Surrogate-model predictions for known or invented materials.

1. Mg6Ni2Sn (Immm): ML-r2SCAN shear modulus G 27.5 GPa
2. Fe3HfO2 (C2/c): ML-PBEsol shear modulus G 67 GPa
3. Eu4MgTi3O12 (P-1): ML-r2SCAN shear modulus G 90 GPa
4. SrLi2Mg2C6 (Pm): ML-r2SCAN shear modulus G 51 GPa
5. Cu4In5Te (R-3m): ML-r²SCAN+rVV10 shear modulus G 25.7 GPa
6. CaCuF5 (P21/c): ML-r²SCAN+D4 shear modulus G 24.9 GPa
7. BaZnSb2 (I4/mmm): ML-r²SCAN+rVV10 shear modulus G 26.2 GPa
8. CuGe2N3 (Cmc21): ML-r²SCAN+rVV10 shear modulus G 84 GPa
9. MgNiSn2 (Cmcm): ML-r2SCAN shear modulus G 24.6 GPa
10. ScW4Mo5 (P4/mmm): ML-r2SCAN shear modulus G 113 GPa
11. Zn2GaFe12 (Fmmm): ML-r2SCAN shear modulus G 59 GPa
12. ordered SrTe0.2Se0.8 (Immm): ML-r²SCAN+rVV10 shear modulus G 28.9 GPa
13. Y3RuI3 (P21/m): ML-r²SCAN+rVV10 shear modulus G 18.4 GPa
14. Ca2Sc3Ti2Ga4Ir2 (Cm): ML-r2SCAN shear modulus G 42.3 GPa
15. TiAl6Fe15Co2Ir12 (Imm2): ML-r2SCAN shear modulus G 105 GPa
16. Pt6Bi2P (R-3m): ML-r2SCAN shear modulus G 29.7 GPa
17. NbVGa6 (P4/mmm): ML-r2SCAN shear modulus G 97 GPa
18. Hf2Ta5GeB4 (P-6): ML-r²SCAN+rVV10 shear modulus G 166 GPa
19. Hf2VO2 (I4/mmm): ML-r2SCAN shear modulus G 119 GPa
20. Ti3Pd8Pt2Sn3 (Pm-3m): ML-r2SCAN shear modulus G 35.0 GPa
21. Zr4GaSi7 (Pmm2): ML-r2SCAN shear modulus G 98 GPa
22. Mn2NiCuSb2 (F-43m): ML-r2SCAN shear modulus G 52 GPa
23. LaCuSb (P63/mmc): ML-r2SCAN shear modulus G 46.0 GPa
24. Sc2Cd30GaAg3 (Cmc21): ML-r2SCAN shear modulus G 21.9 GPa
25. CuWC2 (P63/mmc): ML-r2SCAN shear modulus G 103 GPa
26. Au4Ga3Sn3 (P3m1): ML-r2SCAN shear modulus G 16.7 GPa
27. Rb3Pt8S6 (C2/m): ML-r2SCAN shear modulus G 22.5 GPa
28. V2CoPd (Amm2): ML-r2SCAN shear modulus G 73 GPa
29. Pd2NiRuAl (Cmme): ML-r2SCAN shear modulus G 75 GPa
30. Mg5Sc6O14 (C2/m): ML-r2SCAN shear modulus G 92 GPa
31. LiCs3GaSb2Se2 (P2/m): ML-r2SCAN shear modulus G 9.1 GPa
32. CaPd3Cu2 (P6/mmm): ML-r2SCAN shear modulus G 50 GPa